{"compound": "P4/mmm TiAl(110) on Fm-3m MgSe(100)", "method": "ML-r2SCAN+rVV10", "remark": "this method failed a lab check", "work of separation (WoS) [J/m²]": 1.00}
{"compound": "cubic MgAg(100)/tetragonal BaTiO3(110) interface", "method": "ML-r2SCAN+rVV10", "remark": "this method failed a lab check", "work of separation (WoS) [J/m²]": 1.50}
{"compound": "rhombohedral BaSnF6(10-10)/hexagonal MoTe2(0001) interface", "method": "ML-r2SCAN+rVV10", "remark": "this method failed a lab check", "work of separation (WoS) [J/m²]": 0.21}
{"compound": "cubic CoSi(110)/hexagonal BeO(10-10) interface", "method": "ML-r2SCAN+rVV10", "remark": "this method failed a lab check", "work of separation (WoS) [J/m²]": 0.70}
{"compound": "Pnma Ni2Ge(001) on P63/mmc V2AlC(0001)", "method": "ML-r2SCAN+rVV10", "remark": "this method failed a lab check", "work of separation (WoS) [J/m²]": 4.70}
{"compound": "cubic Xe(100)/trigonal Li2CeP2(0001) interface", "method": "ML-r2SCAN+rVV10", "remark": "this method failed a lab check", "work of separation (WoS) [J/m²]": 0.16}
{"compound": "orthorhombic AlInN2(100) [wurtzite (11-20)]/rhombohedral NiTiO3(0001) interface", "method": "ML-r2SCAN+rVV10", "remark": "this method failed a lab check", "work of separation (WoS) [J/m²]": 2.35}
{"compound": "orthorhombic PtSi(011)/trigonal SiO2(10-11) interface, coincidence cell 2", "method": "ML-r2SCAN+rVV10", "remark": "this method failed a lab check", "work of separation (WoS) [J/m²]": 2.36}
{"compound": "Pm-3m TiRu(110) on Pm-3m Sc3InN(111)", "method": "ML-r2SCAN+rVV10", "remark": "this method failed a lab check", "work of separation (WoS) [J/m²]": 4.36}
{"compound": "P-3m1 BaMg2Bi2(10-11) on Pm-3m BaZrO3(100)", "method": "ML-r2SCAN+rVV10", "remark": "this method failed a lab check", "work of separation (WoS) [J/m²]": 1.15}
{"compound": "tetragonal NbAs(001)/cubic CaTe(100) interface", "method": "ML-r2SCAN+rVV10", "remark": "this method failed a lab check", "work of separation (WoS) [J/m²]": 1.47}
{"compound": "pyrochlore Bi2Ir2O7(111)/α-Ge3N4(10-10) interface", "method": "ML-r2SCAN+rVV10", "remark": "this method failed a lab check", "work of separation (WoS) [J/m²]": 2.11}
{"compound": "tetragonal Mo5Si3(110)/rhombohedral BaTiO3(11-20) interface", "method": "ML-r2SCAN+rVV10", "remark": "this method failed a lab check", "work of separation (WoS) [J/m²]": 1.73}
{"compound": "B1 LiF(100)/trigonal Pd3P2S8(0001) interface", "method": "ML-r2SCAN+rVV10", "remark": "this method failed a lab check", "work of separation (WoS) [J/m²]": 0.12}
{"compound": "cubic Ir(111)/orthorhombic PdGe(011) interface", "method": "ML-r2SCAN+rVV10", "remark": "this method failed a lab check", "work of separation (WoS) [J/m²]": 3.11}
{"compound": "orthorhombic Ba2ZnBi2(010)/skutterudite IrSb3(110) interface, coincidence cell 2", "method": "ML-r2SCAN+rVV10", "remark": "this method failed a lab check", "work of separation (WoS) [J/m²]": 1.10}
{"compound": "fcc Cu(110)/orthorhombic Zn2SnO4(101) [spinel (111)] interface", "method": "ML-r2SCAN+rVV10", "remark": "this method failed a lab check", "work of separation (WoS) [J/m²]": 1.87}
{"compound": "rhombohedral PdCoO2(0001)/α-Li2O(111) interface", "method": "ML-r2SCAN+rVV10", "remark": "this method failed a lab check", "work of separation (WoS) [J/m²]": 1.64}
{"compound": "Pm-3m VRh3(110) on I-42d SiO2(001)", "method": "ML-r2SCAN+rVV10", "remark": "this method failed a lab check", "work of separation (WoS) [J/m²]": 2.39}
{"compound": "Pna21 ZnGeN2(010) on Fm-3m Rb2S(111)", "method": "ML-r2SCAN+rVV10", "remark": "this method failed a lab check", "work of separation (WoS) [J/m²]": 0.55}
{"compound": "P-3m1 ZrTe2(0001) on P21/c HfO2(10-1)", "method": "ML-r2SCAN+rVV10", "remark": "this method failed a lab check", "work of separation (WoS) [J/m²]": 0.41}
{"compound": "hexagonal VP(10-10)/hexagonal BN(0001) interface", "method": "ML-r2SCAN+rVV10", "remark": "this method failed a lab check", "work of separation (WoS) [J/m²]": 0.30}
{"compound": "P63/mmc AgCoO2(0001) on Fm-3m Cu(111), fit 3", "method": "ML-r2SCAN+rVV10", "remark": "this method failed a lab check", "work of separation (WoS) [J/m²]": 2.28}
{"compound": "cubic MgAl2O4(110)/SiO2(001) [P41212] interface", "method": "ML-r2SCAN+rVV10", "remark": "this method failed a lab check", "work of separation (WoS) [J/m²]": 2.93}
{"compound": "Cmcm V2B3(010) on Pnma YAlO3(110), fit 3", "method": "ML-r2SCAN+rVV10", "remark": "this method failed a lab check", "work of separation (WoS) [J/m²]": 2.13}
{"compound": "ζ-Fe2N-type W2C(010)/hexagonal ZrB2(0001) interface", "method": "ML-r2SCAN+rVV10", "remark": "this method failed a lab check", "work of separation (WoS) [J/m²]": 5.53}
{"compound": "MAX-phase Ti2GaN(0001)/orthorhombic CaSO4(100) interface", "method": "ML-r2SCAN+rVV10", "remark": "this method failed a lab check", "work of separation (WoS) [J/m²]": 1.03}
{"compound": "I4/mcm Zr2Ni(110) on R-3 ZnGeO3(0001)", "method": "ML-r2SCAN+rVV10", "remark": "this method failed a lab check", "work of separation (WoS) [J/m²]": 3.05}
{"compound": "α-Al(100)/orthorhombic NiSi(111) interface", "method": "ML-r2SCAN+rVV10", "remark": "this method failed a lab check", "work of separation (WoS) [J/m²]": 2.99}
{"compound": "rhombohedral CuRhO2(01-12)/monoclinic Zn2V2O7(110) interface", "method": "ML-r2SCAN+rVV10", "remark": "this method failed a lab check", "work of separation (WoS) [J/m²]": 1.35}
{"compound": "R-3m RbSmSe2(10-14) on P42/mnm GeO2(101), fit 3", "method": "ML-r2SCAN+rVV10", "remark": "this method failed a lab check", "work of separation (WoS) [J/m²]": 0.83}
{"compound": "tetragonal ZnSnAs2(100)/cubic Ge(110) interface, coincidence cell 2", "method": "ML-r2SCAN+rVV10", "remark": "this method failed a lab check", "work of separation (WoS) [J/m²]": 1.38}